Learned estimates of DFT results for real and hypothetical materials (not calculations)

Calculations on BaSiTeO<sub>6</sub> in P312, No. 149 with ML-DFT-r2SCAN yield a Debye temperature of 453 K. Calculations on Ti<sub>4</sub>SiTe<sub>2</sub>Se in P3m1, No. 156 with ML-DFT-r2SCAN yield a Debye temperature of 358 K.